ML estimates for known or invented materials (not simulated directly):

At the ML-r2SCAN with HSE06's shift level, a-Te0.57Zr0.43O2 (remark: a learned potential made the glass; this method failed a lab check) shows a predicted Tauc gap of 3.82 eV.

According to ML-r2SCAN with HSE06's shift, a-B0.79P0.21O1.71 (remark: a learned potential made the glass; this method failed a lab check) has a predicted Tauc gap of 7.72 eV.

According to ML-r2SCAN with HSE06's shift, amorphous silicon boron oxynitride (B/(Si+B) = 0.46, N/(N+O) = 0.68) (remark: a learned potential made the glass; this method failed a lab check) has a predicted Tauc gap of 4.59 eV.

At the ML-r2SCAN with HSE06's shift level, amorphous Zn66Ge21Nb7Ga6 oxide (remark: a learned potential made the glass; this method failed a lab check) shows a predicted Tauc gap of 3.22 eV.

According to ML-r2SCAN with HSE06's shift, a-Si0.41Al0.36Sr0.23O1.59 (remark: a learned potential made the glass; this method failed a lab check) has a predicted Tauc gap of 6.16 eV.

At the ML-r2SCAN with HSE06's shift level, a-Ge0.25As0.14Sb0.22Se0.39 (remark: a learned potential made the glass; this method failed a lab check) shows a predicted Tauc gap of 0.75 eV.

At the ML-r2SCAN with HSE06's shift level, amorphous silicon zirconium oxynitride (Zr/(Si+Zr) = 0.22, N/(N+O) = 0.5) (remark: a learned potential made the glass; this method failed a lab check) shows a predicted Tauc gap of 3.75 eV.

At the ML-r2SCAN with HSE06's shift level, a-Hf0.45Zr0.23Ti0.2Al0.12O1.94 (remark: a learned potential made the glass; this method failed a lab check) shows a predicted Tauc gap of 4.38 eV.

At the ML-r2SCAN with HSE06's shift level, a-Hf0.12Sb0.1Se0.78 (remark: a learned potential made the glass; this method failed a lab check) shows a predicted Tauc gap of 1.41 eV.

According to ML-r2SCAN with HSE06's shift, amorphous Ti69Mg31 oxide (remark: a learned potential made the glass; this method failed a lab check) has a predicted Tauc gap of 4.18 eV.

At the ML-r2SCAN with HSE06's shift level, amorphous silicon hafnium calcium oxynitride (Hf/(Si+Hf+Ca) = 0.23, Ca/(Si+Hf+Ca) = 0.04, N/(N+O) = 0.13) (remark: a learned potential made the glass; this method failed a lab check) shows a predicted Tauc gap of 5.24 eV.

According to ML-r2SCAN with HSE06's shift, amorphous P50W38Zr12 oxide (remark: a learned potential made the glass; this method failed a lab check) has a predicted Tauc gap of 4.17 eV.